Compound	Symmetry	System	Theory	Remark	Result
AlSb	F-43m	Mg on Al's site, in the growth that favours it most	ML-r2SCAN+rVV10 with HSE06 band edges	further charges may be stable	defect formation energy E^f for a mid-gap Fermi level 0.2 eV
Tl4UO5	I4/m, No. 87	O vacancy defect (Vac_O), in the growth that favours it most	ML-r2SCAN with HSE06 band edges	further charges may be stable	defect formation energy E^f for a mid-gap Fermi level 1.2 eV
BiIn3Te6	P21/m, No. 11	Mg-on-In substitution (Mg_In), in the growth that favours it most	ML-r2SCAN+rVV10 with HSE06 band edges	further charges may be stable	defect formation energy E^f for a mid-gap Fermi level 0.1 eV
CaY2PtO5	P4/mbm	Fe on Pt's site, in the growth that favours it most	ML-r2SCAN with HSE06 band edges	further charges may be stable	defect formation energy E^f for a mid-gap Fermi level 1.7 eV
YCuOSe	P4/nmm	N on O's site, in the growth that favours it most	ML-r2SCAN with HSE06 band edges	further charges may be stable	defect formation energy E^f for a mid-gap Fermi level 1.7 eV
MgCdTe2	P3m1, No. 156	F-on-Te substitution (F_Te), in the growth that favours it most	ML-r2SCAN+rVV10 with HSE06 band edges	further charges may be stable	defect formation energy E^f for a mid-gap Fermi level 1.6 eV
BaAgV3O9	P212121, No. 19	H at an interstitial site (H_i), in the growth that favours it most	ML-r2SCAN with HSE06 band edges	further charges may be stable	defect formation energy E^f for a mid-gap Fermi level 0.4 eV
Mg4ZrN4	P-1, No. 2	Al-on-Mg substitution (Al_Mg), in the growth that favours it most	ML-r2SCAN with HSE06 band edges	further charges may be stable	defect formation energy E^f for a mid-gap Fermi level -0.5 eV
Ba3Te2O9	P63/mmc	Y on Ba's site, in the growth that favours it most	ML-r2SCAN with HSE06 band edges	further charges may be stable	defect formation energy E^f for a mid-gap Fermi level 1.8 eV
RuP2 (ruthenium diphosphide)	Pnnm, No. 58	S-on-P substitution (S_P), in the growth that favours it most	ML-r2SCAN with HSE06 band edges	further charges may be stable	defect formation energy E^f for a mid-gap Fermi level 0.1 eV
Nd6Y2Se9S3	F-43m, No. 216	Mg-on-Nd substitution (Mg_Nd), in the growth that favours it most	ML-r2SCAN+rVV10 with HSE06 band edges	further charges may be stable	defect formation energy E^f for a mid-gap Fermi level 0.8 eV
SrSc2O4 (strontium scandate)	Pnma, No. 62	O vacancy defect (Vac_O), in the growth that favours it most	ML-r2SCAN with HSE06 band edges	further charges may be stable	defect formation energy E^f for a mid-gap Fermi level -1.1 eV
Ge	Fd-3m	interstitial Cu, in the growth that favours it most	ML-r2SCAN with HSE06 band edges	further charges may be stable	defect formation energy E^f for a mid-gap Fermi level 1.6 eV
Zn2V2O7 (zinc pyrovanadate)	C2/c, No. 15	Pm-on-Zn substitution (Pm_Zn), in the growth that favours it most	ML-r2SCAN with HSE06 band edges	further charges may be stable	defect formation energy E^f for a mid-gap Fermi level 0.6 eV
ScTaO4 (scandium tantalate)	Pnc2, No. 30	Cu-on-Sc substitution (Cu_Sc), in the growth that favours it most	ML-r2SCAN with HSE06 band edges	further charges may be stable	defect formation energy E^f for a mid-gap Fermi level 0.5 eV
VCu3Si8P12	P41212, No. 92	Ga-on-vanadium substitution (Ga_V)	an ML model of the study of a defect (r2SCAN+rVV10, against HSE06's band edges)	further charges may be stable	E_f(defect) at EF = (EV + EC)/2 for the most favorable chemical potentials 0.8 eV